Estimates for ideal, clean interfaces

| Compound | Functional | Remark | Work of separation [J/m²] |
|---|---|---|---|
| film of HfIr3(100) on TmAu(110) | ML-predicted r2SCAN+rVV10 | - | 4.25 |
| film of LaZn5(11-21) on Si2N2O(110) | ML-predicted r2SCAN+rVV10 | this method failed a lab check: work of separation | 2.17 |
| film of Pd3Sn(100) on Pt3Si(110) | ML-predicted r2SCAN+rVV10 | - | 3.47 |
| film of Co2AlSi2(0001) on Al(111) | ML-predicted r2SCAN+rVV10 | - | 2.14 |
| film of Ba3V2O8(0001) on BaSnO3(100) | ML-predicted r2SCAN+rVV10 | - | 0.84 |
| film of TiAl3(112) on Co2B(211) | ML-predicted r2SCAN+rVV10 | - | 4.07 |
| film of SiTe2(0001) on Nb3B4(001) | ML-predicted r2SCAN+rVV10 | - | 3.01 |
| R-3m CuFeO2(01-12) on I-42m Cu2HgSiTe4(001) | ML-predicted r2SCAN+rVV10 | - | 0.7 |
| film of AgGaTe2(110) on InS(010) | ML-predicted r2SCAN+rVV10 | - | 0.56 |
| film of LiI(110) on NiFe2O4(100) [spinel (110)] | ML-predicted r2SCAN+rVV10 | - | 1.14 |
| Ir(001)/wurtzite-type BeO(10−10) stack | ML-predicted r2SCAN+rVV10 | this method failed a lab check: a work of adhesion's change between two substrates | 1.01 |
| film of BaAgP(10-10) on NaF(100) | ML-predicted r2SCAN+rVV10 | - | 0.26 |
| C2/m CoGe(100) on P-3m1 MgBr2(0001) | ML-predicted r2SCAN+rVV10 | this method failed a lab check: work of separation | 0.24 |
| Pm-3m ScPd3(100) on I-42d AgAlTe2(103) | ML-predicted r2SCAN+rVV10 | this method failed a lab check: work of separation | 2.1 |
| I4/mcm Ir3Si(101) on Im-3m Mo(100) | ML-predicted r2SCAN+rVV10 | - | 5.23 |
| Fm-3m HoS(100) on F-43m CdS(100) | ML-predicted r2SCAN+rVV10 | this method failed a lab check: work of separation | 1.04 |
| Mg(0001)/Ti-terminated 211 MAX-type Ti2AlC(0001) stack | ML-predicted r2SCAN+rVV10 | this method has passed no lab check, and failed one on pairs that react | 2.65 |
| film of LaRu2(100) on BaO(100) | ML-predicted r2SCAN+rVV10 | this method failed a lab check: work of separation | 1.76 |
| film of PtSn2(110) on cubic LaAlO3(110) | ML-predicted r2SCAN+rVV10 | this method failed a lab check: work of separation | 0.77 |
| film of Ru5Si3(010) on LaOF(001) | ML-predicted r2SCAN+rVV10 | this method failed a lab check: work of separation | 1.21 |
| film of Fe3Al2Si4(010) on CdCN2(01-12) | ML-predicted r2SCAN+rVV10 | this method failed a lab check: work of separation | 1.41 |
| P-62m Pd2Ge(10-10) on P4/nmm LaOF(100) | ML-predicted r2SCAN+rVV10 | this method failed a lab check: work of separation | 0.85 |
| film of LaMg3(111) on NaLuS2(0001) | ML-predicted r2SCAN+rVV10 | this method failed a lab check: work of separation | 0.96 |
| film of MgB2(0001) on Co2FeAl(111) | ML-predicted r2SCAN+rVV10 | - | 4.55 |
| Fm-3m Co2FeSi(110) on Pnma ZrGe(110) | ML-predicted r2SCAN+rVV10 | - | 2.87 |
| film of ZrRu(111) on WS2(0001) | ML-predicted r2SCAN+rVV10 | this method failed a lab check: work of separation | 1.58 |
| film of YCu5(10-10) on SrCO3(100) | ML-predicted r2SCAN+rVV10 | this method failed a lab check: work of separation | 1.05 |
| film of MgTe(11-20) on Ge2As2Te5(0001) | ML-predicted r2SCAN+rVV10 | - | 0.26 |
| R-3m MgAl2Se4(0001) on P-3m1 Tm2O2S(0001) | ML-predicted r2SCAN+rVV10 | - | 0.41 |
| film of BaAg2(011) on La4Ti3O12(0001) | ML-predicted r2SCAN+rVV10 | this method failed a lab check: work of separation | 1.02 |
| P4/mbm Nb3B2(100) on Pm-3n Cr3Si(110) | ML-predicted r2SCAN+rVV10 | - | 5.89 |
| film of Ti4O5(100) on HfRu(100) | ML-predicted r2SCAN+rVV10 | - | 3.55 |